Calculated results with some random noise added

Compound & Symmetry & System & Functional & Remark & Result \\
\hline
α-GaN & - & Ca substituting for Ga adjacent to the Li-on-Ga substitution & approximate HSE06 & the host may rearrange around Ca_Ga–Li_Ga(0) & energy of the 0/-2 transition above the valence band top 1.68 eV \\
α-Al2O3 & R-3c & 1NN complex of an interstitial O atom with a single Cl atom replacing O & approximate HSE06 & at or just beyond a band edge in HSE06 & -1/-3 charge-state transition energy above the VBM 8.07 eV \\
bulk 2H-MoS2 & - & W on Mo's site next to interstitial H & approximate HSE06 & - & transition level above valence band (0/-1) 1.92 eV \\
monoclinic HfO2 & P21/c & vacant oxygen site & approximate HSE06 & - & location of ε(+2/+1) above the valence band edge 3.48 eV \\